Learned estimates of DFT results (not simulated directly).

Cl₆LiPbY in P4₂/mnm
functional: ML-r2SCAN+U
predicted band gap: 4.44 eV

Tl2MgCo2O8 in C2/m
functional: ML-r2SCAN+U
predicted band gap: 1.08 eV

AgCrF₆Sr in P2₁/c
functional: ML-r2SCAN+U
predicted band gap: 3.30 eV

B₂FeNiRu₂ in Pmn2₁
functional: ML-r2SCAN meta-GGA
predicted band gap: 0.00 eV